Task: estimate the ML-r2SCAN+U result for the (211) surface of CaMnHfO4 (Imma).
Answer: specific surface energy 1.1 J m⁻²

Q: What does ML-r2SCAN+rVV10, quasi-harmonic to first order give for CsK$_2$Na$_9$Bi$_4$ (P4/mmm, tetragonal)?
A: The mean linear thermal expansion coefficient at 300 K from r2SCAN is 39 ppm/°C.

Task: estimate the ML-HSE result for CsLiTlSb (R3m, rhombohedral).
Answer: predicted band gap 1.0 eV

Q: What does ML-r2SCAN+rVV10 give for Pa-3 MgTe2(110) on Fd-3m ZnGa2O4(110) (remark: this method failed a lab check)?
A: The interface separation energy is 1.3 J m⁻².